Estimates for ideal, clean interfaces

NbTe$_2$ (10$\bar{1}$) covered by β-W (100) / surrogate r2SCAN+rVV10 / ideal work of separation: 2.11 J/m²
Pnnm CuSe2(010) on Ama2 Sr2SnS4(100) / surrogate r2SCAN+rVV10 (remark: this method failed a lab check: work of separation) / ideal work of separation: 0.35 J/m²
La$_2$O$_2$Te (102) covered by BaMoO$_3$ (100) / surrogate r2SCAN+rVV10 (remark: this method failed a lab check: work of separation) / ideal work of separation: 1.66 J/m²
R-3 BiI3(0001) on P-3m1 La2O3(0001) / surrogate r2SCAN+rVV10 / ideal work of separation: 0.29 J/m²